# Output of a DFT surrogate for real and hypothetical materials (not first-principles results)

With ML-r²SCAN, we obtain for non-crystalline SiBaKOx (Si:Ba:K = 77:13:10) (remark: a learned potential made the glass) a static relative permittivity εr of 6.03.
With ML-r²SCAN, we obtain for Y10Hf9Zr3Ge4Sb6As10 (P31m, #157) a modulus of rigidity of 61 GPa.